Estimates, from a fitted model

Columns: ML-estimated highest Raman-active frequency [wavenumbers]; ML-estimated total thermal conductivity [W/(m K)]; ML-estimated bulk modulus B [gigapascals]; ML-estimated Debye temperature [kelvins]
KAl(NH2)4 is 3403 2.06 24.7 417
GeCrSe3 is 347 2.78 41.0 233
Sc2Se3 (R-3m) is 285 3.33 52 292
Ba2SrFe2O6 is 677 2.60 101 366
Mn2NaReO6 is 804 2.08 107 401
GaP0.91Sb0.09 is 378 24.8 83 417
SmGa6 is 258 18.1 68 282
CeAuMg2 is 247 16.3 58 207
K4GeTe4 is 237 0.75 13.5 143
SrNiP is 352 19.0 81 322
K2C6O9BrH7S is 2985 1.30 15.6 258
FeIrO4 is 749 19.6 256 491
DyCuO3 is 655 4.80 146 425
CeSnS2O is 484 1.07 66 259
Al2.56Ni0.44O4 is 839 8.9 231 862
BaZnS4 is 452 1.19 43.2 259
Ba2ZnP2 is 287 1.28 42.6 242
In7AlP8 is 392 12.0 71 314
Cs3Mn2Br9 is 222 0.54 11.8 117
ZrSc2CoSe6 is 273 1.72 52 260
Ca2Nd2Mn5O15 is 707 2.44 175 559
Zr3SiC is 561 18.9 148 434
CaB2H4S6 is 2187 1.79 19.3 277
Cl0.05Cr0.95B2 is 962 34.7 224 928